Machine-learning estimates, not calculations

At the surrogate r2SCAN+rVV10 level, the NiSi2(111)/Pt(111) interface (remark: this method has passed no lab check, and failed one on pairs that react) shows a reversible work per unit area to separate the interface into two free surfaces of 4.11 J/m^2.
At the surrogate r2SCAN+rVV10 level, Im-3m Ta(100) on Pnma Sr2Si(100) (remark: this method failed a lab check: work of separation) shows a work per unit area to separate the interface into two free surfaces of 1.47 J/m^2.
At the surrogate r2SCAN+rVV10 level, P63/mmc Nb2AlC(0001) on Pnma CsPbBr3(010) (remark: this method failed a lab check: work of separation) shows a work per unit area to separate the interface into two free surfaces of 1.99 J/m^2.
At the surrogate r2SCAN+rVV10 level, a tetragonal SnO2(101)/orthorhombic LaBO3(011) stack shows a work per unit area to separate the interface into two free surfaces of 1.12 J/m^2.
At the surrogate r2SCAN+rVV10 level, a cubic ScAl3(111)/cubic Pb(110) stack shows a work per unit area to separate the interface into two free surfaces of 1.3 J/m^2.
At the surrogate r2SCAN+rVV10 level, a hexagonal Nb2GaC(0001)/TaN(11-20) (P-62m) stack shows a work per unit area to separate the interface into two free surfaces of 4.52 J/m^2.
At the surrogate r2SCAN+rVV10 level, the corundum-type Ga2O3(11−20)/Sr(111) interface (remark: this method failed a lab check: a work of adhesion's change between two substrates) shows a reversible work per unit area to separate the interface into two free surfaces of 2.41 J/m^2.
At the surrogate r2SCAN+rVV10 level, a tetragonal NbP(001)/tetragonal RuO2(100) stack shows a work per unit area to separate the interface into two free surfaces of 4.06 J/m^2.
At the surrogate r2SCAN+rVV10 level, a cubic NdB6(111)/cubic LaSe(100) stack shows a work per unit area to separate the interface into two free surfaces of 1.21 J/m^2.
According to surrogate r2SCAN+rVV10, a cubic YAg(110)/tetragonal CdSnAs2(110) stack (remark: this method failed a lab check: work of separation) has a work per unit area to separate the interface into two free surfaces of 1.99 J/m^2.
At the surrogate r2SCAN+rVV10 level, a cubic PbF2(111)/trigonal SrZn2As2(0001) stack shows a work per unit area to separate the interface into two free surfaces of 0.93 J/m^2.
At the surrogate r2SCAN+rVV10 level, a tetragonal Zr2Si(211)/rhombohedral RbLuSe2(0001) stack (remark: this method failed a lab check: work of separation) shows a work per unit area to separate the interface into two free surfaces of 0.32 J/m^2.